Estimates from a network trained on simulations for materials that may not exist.

With ML-r2SCAN meta-GGA, we obtain for the Pd_Pt + Pt_Pd antisite pair in PdPtF6 in P-1, no. 2 (charge: 0) an E_f (close antisite pair) of 1.30 eV. Calculations on crystalline Bi in contact with ZrO2 with ML-r2SCAN meta-GGA (remark: a learned potential made the glass) yield an unrelaxed interfacial separation energy per unit area of 0.17 J m⁻². Calculations on a neutral O vacancy in K2Cu4O3 in I4/mmm, no. 139 (O-rich) with ML-r2SCAN+U yield a formation energy of 3.68 eV. With ML-r2SCAN meta-GGA, we obtain for Cl in Co at 600 K an intergranular segregation free energy of -1.24 eV.